Estimates, from a fitted model

Each compound, then its ML-estimated volume modulus [GPa]
TiCu3Se4 | 42.5
germanium carbide (GeC) (P6₃mc) | 197
Ge₂Ru | 169
Ce₀.₇₅Pr₀.₂₅S | 80
K₄TbGe₂As₅ | 27.1
Y₂BaAl₁.₄Fe₀.₆O₇ | 140
SeF4 | 10.8
AgIn0.2Sc0.8Te2 | 45.1
Ni₄C | 211
K8Ce2As4Br2O17 | 45.4
LaTaMn2N4 | 151
I4/mmm ZnN₂ | 76
ZrN₀.₉₉Ti₀.₀₁ | 229
K0.94Na0.06BO2 | 36.4
Bi0.3Pb0.7 | 40.9
Fd3̄m Sn₃P₄ | 54
SrCdAsF | 58
ZrTe₂S₂O₆ | 30.9
CoMn₃N₂ | 147
Mn₂Tl₁.₆Cd₀.₄O₇ | 197
Sr₂Os₂O₇ | 150
Ni₀.₃₃Ir₀.₆₇ | 296
Ga₄SiC₄ | 155
Nb2Ge17N18 | 122
Ho₃OsO₇ | 158
SrSn₆Pd | 55
LiFeS₂ | 45.2
I4̄3m Zn₈Ni₅ | 129
Pnma Ta2Pt3 | 258
SrY₀.₁₅Tb₁.₈₅O₄ | 121
Gd₂H₂₁P₃ | 19.9
Tl₂Rh | 75